According to ML-DFT-r2SCAN, CsTi2(PO4)3 (R-3c, rhombohedral) (300 K) has an anharmonic phonon linewidth as a percentage of phonon frequency (weighted by heat capacity) of 2.6. At the ML-r²SCAN+U+rVV10 level, U3F12·H2O (Cm, monoclinic) (300 K) shows an anharmonic phonon linewidth as a percentage of phonon frequency (weighted by heat capacity) of 5.6. According to ML-DFT-r2SCAN, calcium palladium platinum carbide (Ca4PdPtC4) (Pnnm, orthorhombic) (300 K) has an anharmonic phonon linewidth as a percentage of phonon frequency (weighted by heat capacity) of 2.2. According to ML-DFT-r2SCAN, lithium scandium indium oxide (Li2ScInO4) (I-4, tetragonal) (300 K) has an anharmonic phonon linewidth as a percentage of phonon frequency (weighted by heat capacity) of 2.1.